Machine-learning estimates for possibly hypothetical materials (not calculations)

[ML-r2SCAN+rVV10] Pt2SeS3 in C2/m: pressure coefficient of the band gap dE_g/dP = -166 meV/GPa